Neural-network predictions (not first-principles results)

Zn5Pb2Ge3N10 (space group I-4, tetragonal) by ML-HSE06 => predicted band gap with SOC 1.16 eV
TaGa3 (space group I4/mmm) by ML-r2SCAN => predicted band gap with SOC 0.00 eV
Ta12Sn3Hf (space group Pmmm, orthorhombic) by ML-r2SCAN => predicted band gap with SOC 0.00 eV
HfPdZrSn (space group F-43m, cubic) by ML-r2SCAN => predicted band gap with SOC 0.00 eV
Ti5Pt6Au (space group Immm, orthorhombic) by ML-r2SCAN => predicted band gap with SOC 0.00 eV
K2TlFe7O13 (space group Cm, monoclinic) by ML-HSE06 => predicted band gap with SOC 2.79 eV
FeCo3O6 (space group Ibam, orthorhombic) by ML-HSE06 => predicted band gap with SOC 2.84 eV
C10H8Na3ClN2O4S2 (space group C2/c, monoclinic) by ML-HSE06 => predicted band gap with SOC 3.69 eV